# Output of a DFT surrogate for known or invented materials

ML-r2SCAN, quasi-harmonic to first order predicts that TmAlZn<sub>2</sub>Ga<sub>2</sub>Pt<sub>9</sub> (F-43m) has a r2SCAN-calculated average linear thermal expansivity at room temperature of 11.5 10⁻⁶/K.